Machine-learning estimates for materials that may not exist (not simulated directly).

Q: What does ML-r2SCAN meta-GGA give for KSn(SO4)F [P-1]?
A: The electronic permittivity is 2.76.

Task: estimate the ML-r2SCAN meta-GGA result for the C3Ge2Zr5(10-11) surface [R-3m].
Answer: surface energy 2.10 J/m²

Task: estimate the ML-r2SCAN meta-GGA result for Hf3N12RbTa3 [Pm-3m].
Answer: electronic permittivity by r2SCAN 8.4

Task: estimate the ML model of a learned potential result for amorphous Si91Ta9 oxide.
Answer: density 2.63 g/cm³

Q: What does ML-r2SCAN meta-GGA give for crystalline Rh3Nb on amorphous Al2O3 with 2 O/nm² between them (remark: a learned potential made the glass; this method failed a lab check)?
A: The effective work function is 4.80 eV.

Q: What does ML-r2SCAN meta-GGA give for CuNpSc2 [Pnma]?
A: The formation energy is -0.05 eV per atom.

Q: What does ML-r2SCAN+rVV10 give for At2CaCl2Cs2 [I4/mmm]?
A: The predicted band gap is 4.06 eV.

Q: What does ML-r2SCAN meta-GGA give for YbYZn2Ni2 [P6/mmm]?
A: The plasma frequency is 4.00 eV.

Task: estimate the ML-HSE06 + spin-orbit coupling result for the CdMgSe (75% Cd)/InSb interface (substrate: Zn0.375Cd0.625Se(001)) (remark: this method failed a lab check).
Answer: electron barrier from the first layer into the second 0.22 eV

Q: What does ML-r2SCAN+rVV10 with HSE06 band edges give for P63/mmc C(0001) on R-3m KDyS2(10-14) (remark: this method failed a lab check; 4f levels left out)?
A: The electron barrier is 2.26 eV.

Q: What does ML-r2SCAN, quasi-harmonic to first order give for C3CaPrTc2 [R-3m]?
A: The mean linear thermal expansion at 300 K by r2SCAN is 6.7 10⁻⁶/K.

Task: estimate the ML-r2SCAN+rVV10 result for Fr4I5Tl [I4].
Answer: predicted band gap 3.73 eV

Q: What does ML-r2SCAN+rVV10 with HSE06 band edges give for the Ni (111)/Nb2O5 (110) interface?
A: The electron barrier is 1.09 eV.

Q: What does ML-r2SCAN+rVV10 give for Pm-3m KZnF3(100) on Fd-3m HfW2(100) (remark: this method failed a lab check)?
A: The work of separation is 2.89 J/m².

Task: estimate the ML-r2SCAN+rVV10 result for La63C37 metallic glass (2.283 g/cc) (remark: a learned potential made the glass).
Answer: Young's modulus 46.7 GPa

Q: What does ML-r2SCAN meta-GGA give for SrHf2N3 [P-3m1]?
A: The bulk modulus is 198 GPa.